Machine-learning estimates, not calculations

When the Ag(001)/MgF$_{2}$(101) interface is calculated with estimated r2SCAN+rVV10 (remark: this method failed a lab check: a work of adhesion's change between two substrates), the work of interfacial separation per unit area is 0.45 J/m^2.

We ran estimated r2SCAN+rVV10 on Fm-3m Rh(111) on P4/mmm MnIr(101) and found that its interface separation energy is 5.22 J/m^2.

We ran estimated r2SCAN+rVV10 on Pm-3m HfIr3(100) on Fd-3m YIr2(100) and found that its interface separation energy is 5.05 J/m^2.

When the Pm$\bar{3}$m Ni$_{3}$Si(110)/Immm Sr$_{2}$PdO$_{3}$(001) interface is calculated with estimated r2SCAN+rVV10 (remark: this method failed a lab check: work of separation), the interface separation energy is 1.9 J/m^2.

When the R$\bar{3}$m CuInO$_{2}$(01$\bar{1}$2)/F$\bar{4}$3m DyNiSb(100) interface is calculated with estimated r2SCAN+rVV10, the interface separation energy is 1.97 J/m^2.

When the P6$_{3}$/mmc Ti$_{2}$AlN(0001)/Fm$\bar{3}$m TbN(100) interface is calculated with estimated r2SCAN+rVV10 (remark: this method failed a lab check: work of separation), the interface separation energy is 3.54 J/m^2.

We ran estimated r2SCAN+rVV10 on the CuPd(110)/C49-type TiSi$_{2}$(001) interface (remark: this method has passed no lab check, and failed one on pairs that react) and found that its work of interfacial separation per unit area is 3.7 J/m^2.

We ran estimated r2SCAN+rVV10 on the P6/mmm SrPd$_{5}$(0001)/Fm$\bar{3}$m YB$_{12}$(111) interface and found that its interface separation energy is 4.6 J/m^2.

When R-3c Ga2O3(01-12) on R-3 MnTiO3(01-12) is calculated with estimated r2SCAN+rVV10, the interface separation energy is 3.01 J/m^2.

We ran estimated r2SCAN+rVV10 on F-43m AlSb(110) on Pa-3 ZnSe2(100) and found that its interface separation energy is 0.59 J/m^2.

When Y(0001) on Mo2N(100) (anti-anatase structure) is calculated with estimated r2SCAN+rVV10 (remark: this method has passed no lab check, and failed one on pairs that react), the work of interfacial separation per unit area is 2.91 J/m^2.

When C2/m Nb6C5(021) on I4/mmm La2BiO2(103) is calculated with estimated r2SCAN+rVV10, the interface separation energy is 2.03 J/m^2.

We ran estimated r2SCAN+rVV10 on the Pm$\bar{3}$m LaZn(100)/P$\bar{3}$1m BaSb$_{2}$O$_{6}$(10$\bar{1}$2) interface (remark: this method failed a lab check: work of separation) and found that its interface separation energy is 3.46 J/m^2.

When P63/mcm Zr5Al3C(10-10) on Pm-3m PrMg(100) is calculated with estimated r2SCAN+rVV10, the interface separation energy is 2.24 J/m^2.

When the I4/mcm Hf$_{2}$Si(211)/Fm$\bar{3}$m ThP(100) interface is calculated with estimated r2SCAN+rVV10, the interface separation energy is 2.17 J/m^2.

We ran estimated r2SCAN+rVV10 on P63/mmc La(0001) on Fm-3m Ba2MgWO6(111) (remark: this method failed a lab check: work of separation) and found that its interface separation energy is 1.75 J/m^2.